Estimates for ideal, clean interfaces

Q: What does estimated r2SCAN+rVV10 give for PdCoO₂ (011̄2) with a Hf (0001) overlayer?
A: The interface separation energy is 4.5 J/m^2.

Q: What does estimated r2SCAN+rVV10 give for Im-3m Mo(110) on R-3c LaAlO3(11-20) (remark: this method failed a lab check: work of separation)?
A: The interface separation energy is 1.8 J/m^2.

Task: estimate the estimated r2SCAN+rVV10 result for TmIn₃ (111) with a TaB (010) overlayer.
Answer: interface separation energy 3.5 J/m^2

Task: estimate the estimated r2SCAN+rVV10 result for Mo (110) on polar orthorhombic hafnia-type HfO₂ (210) (remark: this method failed a lab check: a work of adhesion's change between two substrates).
Answer: work of interfacial separation per unit area 1.8 J/m^2

Q: What does estimated r2SCAN+rVV10 give for TiSe₂ (0001) with an A15 W (111) overlayer?
A: The interface separation energy is 2.6 J/m^2.

Q: What does estimated r2SCAN+rVV10 give for Bi₂Ir₂O₇ (110) with a SrSn₂As₂ (0001) overlayer?
A: The interface separation energy is 1.4 J/m^2.

Q: What does estimated r2SCAN+rVV10 give for I4/mcm RbN3(100) on I-42d CuPN2(110)?
A: The interface separation energy is 0.6 J/m^2.

Task: estimate the estimated r2SCAN+rVV10 result for Co₂B (110) with an Y₃Ge₅ (010) overlayer.
Answer: interface separation energy 3.7 J/m^2